Rough figures, taken from calculations and perturbed at random

formula	space group	case	theory	remark	result
monoclinic HfO2	P21/c	Lu on Hf's site next to Si on Hf's site	approximate HSE	-	acceptor ionization energy (-1/0) 1.6 eV
monoclinic ordered Hf<sub>0.5</sub>Zr<sub>0.5</sub>O<sub>2</sub>	#7	N<sub>O</sub>-N<sub>O</sub> associate, long-range-ordered alloy	approximate HSE	N_O–N_O(+4) may not be converged	(+3/+4) transition level above the valence band 0.84 eV
silicon	-	point defect Zn<sub>Si</sub>	approximate HSE	at or just beyond a band edge in HSE06	(0/+1) donor level above the valence band 0.08 eV
cubic Y2O3	Ia-3	Zr on Y's site next to interstitial H	approximate HSE	-	acceptor ionization energy (-1/0) 5.68 eV